# A fitted model's guesses for materials that may not exist (not calculations)

We ran ML-r2SCAN on B<sub>2</sub>Se<sub>3</sub> (2 2 -3) (Cc) and found that its valence band maximum below the vacuum level is 5.6 eV.
When PbLu<sub>2</sub>Se<sub>4</sub> (0 0 1) (Pnma) is calculated with ML-r2SCAN+rVV10, the valence band maximum below the vacuum level is 5.6 eV.
We ran ML-r2SCAN on MgPtO<sub>3</sub> (0 1 0) (C2/c) and found that its valence band maximum below the vacuum level is 5.7 eV.
When spinel Co<sub>2</sub>SiO<sub>4</sub> (1 0 0) is calculated with ML-r2SCAN, the valence band maximum below the vacuum level is 5.7 eV.
When Pb<sub>2</sub>Bi<sub>2</sub>Te<sub>2</sub>Se<sub>2</sub>S (0001) (P-3m1) is calculated with ML-r2SCAN+rVV10, the valence band maximum below the vacuum level is 5.7 eV.
When Ca<sub>10</sub>TaSbN<sub>10</sub> (2 0 1) (C2/m) is calculated with ML-r2SCAN+rVV10, the valence band maximum below the vacuum level is 2.7 eV.
We ran ML-PBEsol on La<sub>2</sub>Eu<sub>4</sub>O<sub>9</sub> (1 1 0) (Ibam) and found that its valence band maximum below the vacuum level is 4.1 eV.
We ran ML-r2SCAN on ScAgHfSe<sub>4</sub> (1 1 1) (P4<sub>1</sub>22) and found that its valence band maximum below the vacuum level is 5.4 eV.
When Y<sub>2</sub>MgBPIrO<sub>10</sub> (1 0 -2) (P2<sub>1</sub>/c) is calculated with ML-r2SCAN, the valence band maximum below the vacuum level is 5.2 eV.
When the (011) surface of B2F4 (P21/c) is calculated with ML-r2SCAN+rVV10, the valence band maximum below the vacuum level is 8.5 eV.
We ran ML-r2SCAN+U on Na<sub>3</sub>Ag<sub>2</sub>FeO<sub>6</sub> (1 3 1) (C2/m) and found that its valence band maximum below the vacuum level is 5.0 eV.
When YIn<sub>3</sub>S<sub>6</sub> (1 0 1) (P2<sub>1</sub>/m) is calculated with ML-r2SCAN+rVV10, the valence band maximum below the vacuum level is 6.3 eV.
We ran ML-r2SCAN on Ca<sub>7</sub>Sc<sub>2</sub>O<sub>10</sub> (1 0 3) (P-1) and found that its valence band maximum below the vacuum level is 4.4 eV.
We ran ML-r2SCAN+rVV10 on BiSbTe<sub>3</sub> (0 0 1) (P2<sub>1</sub>/m) and found that its valence band maximum below the vacuum level is 5.4 eV.
When the (11-20) surface of NaInS2 (R-3m) is calculated with ML-r2SCAN, the valence band maximum below the vacuum level is 5.7 eV.
When Ca<sub>2</sub>B<sub>2</sub>O<sub>5</sub> (1 0 -1) (P2<sub>1</sub>/c) is calculated with ML-r2SCAN, the valence band maximum below the vacuum level is 5.8 eV.